Estimates for ideal, clean interfaces

[ML-r2SCAN+rVV10] film of Pm-3m MgAu (111) on Fm-3m lithium antimonide (111) (remark: this method failed a lab check: work of separation): work of separation = 1.37 J m⁻²
[ML-r2SCAN+rVV10] film of P4bm Ba2TiSi2O8 (100) on Pnma germanium monosulfide (100): work of separation = 0.53 J m⁻²
[ML-r2SCAN+rVV10] Cmcm Pd3S(111) on Fm-3m Cu(100): work of separation = 3.34 J m⁻²
[ML-r2SCAN+rVV10] film of Fd-3m carbon (110) on R3m potassium nitrate (11-20): work of separation = 1.2 J m⁻²
[ML-r2SCAN+rVV10] film of Pmmn TaNi3 (100) on I-4 trinickel phosphide (110): work of separation = 3.84 J m⁻²
[ML-r2SCAN+rVV10] rhodium (111)/tetragonal zirconia-type zirconia (001) interface (remark: this method failed a lab check: a work of adhesion's change between two substrates): work of separation = 1.5 J m⁻²
[ML-r2SCAN+rVV10] film of P63/mmc barium nickelate (10-10) on R-3m NaRhO2 (0001): work of separation = 1.55 J m⁻²
[ML-r2SCAN+rVV10] film of P4/mmm NbIr (101) on Pm-3m NbIr3 (111): work of separation = 5.86 J m⁻²
[ML-r2SCAN+rVV10] Fdd2 Ag2O3(010) on P-1 CaGe2O5(10-1): work of separation = 2.09 J m⁻²
[ML-r2SCAN+rVV10] film of P63/mmc nickel antimonide (10-10) on Fm-3m cadmium fluoride (111) (remark: this method failed a lab check: work of separation): work of separation = 0.32 J m⁻²
[ML-r2SCAN+rVV10] film of Cmcm YGe3 (010) on Pm-3m PrHg (111): work of separation = 2.39 J m⁻²
[ML-r2SCAN+rVV10] film of Pm-3m Cu3Au (100) on Pm-3m ruthenium aluminide (111): work of separation = 4.1 J m⁻²
[ML-r2SCAN+rVV10] film of P21/m tantalum triselenide (10-1) on Fm-3m cobalt (100): work of separation = 1.3 J m⁻²
[ML-r2SCAN+rVV10] film of C2/m niobium diantimonide (20-1) on Cmcm vanadium monoboride (010): work of separation = 3.06 J m⁻²
[ML-r2SCAN+rVV10] film of Fm-3m copper (100) on Cmmm Nb5B6 (010): work of separation = 3.65 J m⁻²
[ML-r2SCAN+rVV10] P63/mmc La(0001) on Pnma YF3(010) (remark: this method failed a lab check: work of separation): work of separation = 0.77 J m⁻²